Estimates, from a fitted model

Columns: ML-estimated θ_D [K]; ML-estimated enthalpy of formation [eV/atom]; ML-estimated volume per atom V₀ [Å³]; ML-estimated modulus of compression [GPa]
RbBaAs | 150 -0.90 38.8 23.0
Ta0.71Fe1.29P | 448 -0.68 12.33 218
SrCu2As1.85Sb0.15 | 245 -0.59 19.22 65
LuAu2Sn | 162 -0.67 20.2 110
Cs2In2As3 | 164 -0.51 34.3 23.3
Cr0.79Fe1.21As | 347 -0.21 12.99 130
Ir4Lu5Ge10 (P4/mbm) | 252 -0.75 18.18 133
Li0.3P0.3Nb0.7S2 | 297 -1.03 19.66 48.5
Yb7Ru10 | 223 -0.27 17.96 141
V13Re6Ge9C2 | 426 -0.38 13.50 209
V0.77Mo0.23 | 360 -0.08 14.13 187
Nb2AlPd | 343 -0.43 16.35 186
SrCu2SnSe4 | 218 -0.82 25.1 42.8
Ni5C2 | 415 0.06 9.52 214
O3SnC | 254 -1.48 14.62 22.7
Pd0.9Pt0.1Te | 205 -0.40 21.2 96
KPb6Au3I21Br | 97.8 -0.50 39.5 14.8
ErZr3Mn6Fe3Ge9 | 424 -0.48 15.25 134
Ta2SnO | 237 -1.01 15.92 165
TbV6N6 (P6/mmm) | 671 -1.20 10.01 253
TbZn3 | 301 -0.40 18.64 75
Nb2S2N | 335 -1.23 15.71 77
EuAuLa | 138 -0.61 31.6 37.6
TmMn6GaSi5 | 560 -0.42 13.48 151
TeSbSe | 165 -0.15 29.5 32.0
Ta0.56V0.44 (Im-3m) | 268 -0.03 16.32 172
La11Mg9Ni4 | 196 -0.24 27.8 40.7
Ce3Sb4H3 (I-43d) | 239 -0.84 22.7 56
YbY2Zn4 | 258 -0.42 22.1 61
Y0.6La1.4MgZrO6 | 496 -3.69 12.99 147
Ti3GaCN | 655 -1.19 12.12 198
Co0.61Cu0.39 | 402 0.05 11.41 157